The numbers that follow are not calculations or measurements: all are machine-learned estimates of what the specified method would give. Some random noise has been added.

Using ML-r2SCAN meta-GGA, we find that the relaxed work of separation (impurity left on the energetically preferred surface) for Cu(001) bonded to VN(110) with a sheet density of 4.2e14 Cr atoms per cm² in between (remark: not checked against measurements) is about 2.44 J m-2.
At the ML-HSE06 hybrid DFT level, the association energy (neutral defects, energy released on pairing) for the V_Si–Pt_Ge center in zincblende Si0.5Ge0.5 (compositionally ordered alloy) is about 1.8 eV.
The ML-r2SCAN meta-GGA data give the dopant segregation energy (best interface site relative to the semiconductor interior, negative if the interface is preferred) for H at an interstitial site placed at the Zr5Pb3-on-Si(001) interface (remark: an idealized interface) as -1.35 eV.
The segregation energy (energy change on moving the dopant from inside the semiconductor to its most stable interface site) obtained with ML-r2SCAN meta-GGA for the C49-TiSi2 (C49)/Ge(001) heterointerface hosting Be at a site normally held by Ge (remark: an idealized interface) is -0.8 eV.
For substitutional Si on the Se site adjacent to one Ta atom in place of a host Mo atom in MoSe2 monolayer, ML-HSE06 hybrid DFT gives the pair stabilization energy (energy saved by combining two neutral defects into a neutral complex) as 0.4 eV.
ML-HSE06 hybrid DFT incremental binding energy (separate cluster and interstitial minus the combined complex, all neutral) for the vacancy-dopant cluster Te3V in diamond cubic Si (Fd3̄m) with interstitial W attached: 1.1 eV.
Question: For WSi2(001) covered first with S at a coverage of 0.20 ML and then with Cu(111) (remark: this method has passed no lab check, and failed one on pairs that react), what is the relaxed adhesion energy (work per area to split the interface, minimized over which surface keeps the impurity) in ML-r2SCAN+rVV10? Answer: 2.1 J m-2.
We report the ML-r2SCAN meta-GGA interface segregation energy (lowest-energy interface site minus semiconductor bulk site) for a substitutional Sb atom sitting between the ScAg (relaxed from COD 1509537) film and the SiGe(001) surface (remark: an idealized interface) as -1.1 eV.
Turning to Zn(0001) in contact with Ta2C(01-12) across an interface containing Mg at 0.60 monolayer coverage (remark: this method has passed no lab check, and failed one on pairs that react), the ML-r2SCAN+rVV10 relaxed separation work amounts to 2.14 J m-2.
As for the (N(i) + Ti(Ge)) complex in diamond-cubic Ge, the complex binding energy (neutral defects, positive = bound) with ML-HSE06 hybrid DFT comes out at 2.65 eV.
Checked the ML-HSE06 hybrid DFT binding energy Eb for neutral defects (isolated defects minus complex) for the S-B pair (S_{O}–Bᵢ) in θ-alumina and got about -0.6 eV.
Question: For Mn at an interstitial site at an interface site in the a-Al0.6Hf0.4O1.7/SiGe(001) stack (remark: an idealized interface; a learned potential made the glass), what is the segregation energy (negative when the best interface site is more stable than a site inside the semiconductor) in ML-r2SCAN meta-GGA? Answer: -0.4 eV.
What does ML-r2SCAN meta-GGA give for the relaxed work of adhesion of Au(001) on Ta2B(101) with O at an areal density of 8.4 nm^-2 trapped beneath the film (remark: not checked against measurements)? 0.6 J m-2.
[ML-r2SCAN meta-GGA] The segregation energy (final minus initial energy as the dopant leaves the semiconductor interior for the best interface site) for an interstitial Zr atom where Os meets Si(110) (remark: an idealized interface) is about -2.9 eV.
Entry for the interface between Sn(100) and Pd2Si(10-11) containing 1 ML of B (remark: this method has passed no lab check, and failed one on pairs that react): ML-r2SCAN+rVV10 interfacial work of separation (both surfaces relaxed, impurity retained by the one that binds it more strongly) = 1.3 J m-2.
Note on an interstitial Sc atom at the Si(001) face beneath a layer of WSi2 (remark: an idealized interface): minimum segregation energy (interface minus semiconductor interior, at the most favourable site) with ML-r2SCAN meta-GGA is -2.5 eV.
As for Pd on Ge(001) with Sb occupying one Ge site at the interface (remark: an idealized interface), the segregation energy (minimum dopant energy over interface sites minus its energy within the semiconductor) with ML-r2SCAN meta-GGA comes out at -1.38 eV.
For reference, the ML-HSE06 hybrid DFT binding energy Eb (> 0 is attractive) for neutral pair from neutral constituents for the Cl_{i}–Cr_{i} pair in diamond-cubic Ge (No. 227) is about 0.2 eV.
